Surrogate-model predictions

Formula	Symmetry	Case	Theory	Migration barrier [eV]
HfO2	Pca21	substitutional P on the O sublattice diffusing with a O vacancy carrying total charge +3, polar orthorhombic	ML-HSE06	1.56